Learned estimates of DFT results:

monoclinic InNa5Te4 in P2_1/m / ML-r2SCAN / electronic permittivity by r2SCAN 5.02